Estimates, from a fitted model

Each compound, then its ML-estimated band gap [eV]
Cs$_{18}$K$_{9}$Sb$_{15}$Ga$_{5}$In is 0.9
Mn$_{0.4}$Co$_{0.6}$I$_{2}$O$_{6}$ is 3.0
CsZr0.22W1.78O6 is 3.4
BiOF$_{0.76}$Br$_{0.24}$ is 3.2
Mg$_{3}$Sb$_{1.5}$Bi$_{0.196}$Cl$_{0.294}$Te$_{0.01}$ [No. 164] is 0.9
BaMoO$_{3.96}$S$_{0.04}$ [No. 88] is 4.2
In$_{5}$Cu$_{0.71}$Ag$_{0.29}$S$_{8}$ is 1.4
Zn4Br6O19 is 5.0
GdV$_{2}$ScO$_{8}$ [No. 141] is 3.5
CdCsP is 1.1
SrCaSO is 4.4
Zn0.7Te0.7In0.3P0.3 is 1.6
RbNb$_{2.85}$Sb$_{0.15}$Te$_{2}$O$_{12}$ is 3.4
CuLaSrS$_{3}$ is 2.4
Cd$_{0.91}$Zn$_{0.09}$Te is 1.6
K$_{0.5}$Cs$_{0.5}$YSeO$_{3}$Cl$_{2}$ [No. 2] is 4.9
I$_{2}$O$_{7}$ is 3.1
Al$_{0.25}$Ga$_{0.75}$Sb is 1.0
IrCu$_{2}$ScO$_{6}$ is 0.50
Ba$_{0.9}$Sr$_{0.1}$Al$_{2}$O$_{4}$ is 6.5
BiSb$_{2}$O$_{5}$H is 2.8
W4O11 is 2.5
LiMgP0.93V0.07O4 is 4.7
Cu$_{3}$TmS$_{3}$ is 1.6